Wherever a method is named below, the value is a machine-learned estimate of what it would give, not a calculation or measurement. Some random noise has been added.

Using estimated HSE06, we find that the total binding energy (energy released on assembling the neutral cluster from isolated neutral defects) for a single N2GaV defect in silicon is 6.3 eV.
The estimated HSE06 prediction for the total binding energy (energy released on assembling the neutral cluster from isolated neutral defects) of the vacancy-dopant cluster SbB2V in germanium is 2.0 eV.
With estimated HSE06, the defect-pair binding energy for F substituting for Ge next to S substituting for Ge in SiGe, ordered as zinc blende (the real alloy is random) (remark: all defects neutral) is 1.96 eV.
The entry for interstitial S held at the InV complex in silicon records the estimated HSE06 sequential binding energy (energy with which the preformed neutral cluster holds one further neutral interstitial) as 4.82 eV.
The total binding energy for the MgTe3V complex in Ge (remark: all defects neutral), according to estimated HSE06, is about 8.4 eV.
For the neutral binding energy (referenced to the two isolated neutral defects, positive if pairing is favoured) for Li at an interstitial site next to substitutional O on the Ge site in SiGe, the estimated HSE06 value is 1.2 eV.
We consider C at an interstitial site in the first coordination shell of an extra Mn atom between lattice sites in germanium, for which the estimated HSE06 pair stabilization energy (energy saved by combining two neutral defects into a neutral complex) is about 2.71 eV.
Checked the estimated HSE06 pair binding energy (neutral charge states, negative if unbound) for one Y atom in place of a host Ge atom and Ni occupying one Si site on neighbouring sites in SiGe and got about 2.0 eV.
For a vacancy whose nearest neighbours include one Ga and two As in silicon, the total neutral-cluster binding energy expected from estimated HSE06 is 4.35 eV.
For the vacancy-dopant cluster CBe3V in silicon, the full dissociation energy (cost of separating the cluster into a vacancy and individual dopants, all neutral) at the estimated HSE06 level of theory is about 4.7 eV.
The estimated HSE06 functional places the binding energy for the nearest-neighbour configuration of an interstitial vanadium atom and Ag at a site normally held by Si in SiGe (F-43m) (remark: all defects neutral) at 1.97 eV.
For a vacancy left by a missing Ge atom as a nearest neighbour of one As atom in place of a host Ge atom in SiGe, ordered as zinc blende (the real alloy is random), estimated HSE06 gives the pair binding strength (energy by which the neutral pair lies below its separate neutral constituents) as 1.4 eV.
Estimated HSE06 capture energy (drop in energy on adding one neutral interstitial to the neutral cluster) for S at an interstitial site held at a cluster of four P substituted next to a vacancy in Ge (Fd-3m): 1.3 eV.
The estimated HSE06 prediction for the vacancy-dopant cluster binding energy (amount by which the neutral cluster lies below all its isolated neutral parts) of a vacancy whose nearest neighbours include three Zn and one As in germanium is about 4.59 eV.
